Surrogate-model predictions

With surrogate r²SCAN+rVV10, we obtain for a Ru(0001)/Mo5Si3(101) (W5Si3 type) stack (remark: this method has passed no lab check, and failed one on pairs that react) a work of separation of 5.26 J/m². Calculations on Pm-3m YbIn(110) on Pm-3m SmRh(110) with surrogate r²SCAN+rVV10 yield a work of separation of 2.04 J/m².